Values estimated by a neural network for possibly hypothetical materials

Crystal & Space group & Method & Formation energy [eV/atom] \\
\hline
La$_3$Se$_2$S & P$\bar{3}$m1 & ML-r2SCAN+rVV10 & -2.34 \\